Properties predicted by machine learning for possibly hypothetical materials (not simulated directly):

cubic nitrogen (N) in Fd-3m, N_i center by ML-hybrid DFT (HSE06) (remark: further charges may be stable) → transition level above valence band (0/-1) 4.52 eV
Cs(110) grown on BaWO4(001) by ML-r²SCAN+rVV10 (remark: this method failed a lab check) → work of separation 0.32 J/m²
tetragonal Pt5Ag4 (301) in I4/mmm by ML-RPBE → adsorption energy of OOH by RPBE 3.92 eV
Nb3Ir/In2AsP(001) stack by ML-r²SCAN with HSE06 band edges (remark: this method failed a lab check) → electron barrier -0.02 eV
Ga0.52La0.24Zn0.24O1.38 glass by ML-DFT (r2SCAN) (remark: a learned potential made the glass) → static dielectric constant 15.2
TiV on ZrO2 by ML-DFT (r2SCAN) (remark: a learned potential made the glass; this method failed a lab check) → effective work function 3.79 eV
Ca2SiS4 in P-4, (101) surface by ML-r²SCAN+rVV10 → surface energy 0.63 J/m²
triclinic Al8Ge2Sb4TeO in P1 by ML-r²SCAN+rVV10 → hole mass 0.48 m_e
trigonal NaLiPuScO6 in P312, T/K = 300 by ML-r²SCAN+U → isotopically pure lattice thermal conductivity 3.08 W/(m K)
orthorhombic V2CrGe6 in C222 by ML-DFT (r2SCAN) → formation energy -0.05 eV per atom
cubic LiScGaNbO6 (110) in F-43m by ML-DFT (r2SCAN) → ionization energy 7.02 eV
hexagonal InAlO3 in P6_3/mmc, Al_In center, optimal growth conditions for forming the defect by ML-r²SCAN with HSE06 band edges (remark: further charges may be stable) → formation energy with Fermi level in mid gap 0.58 eV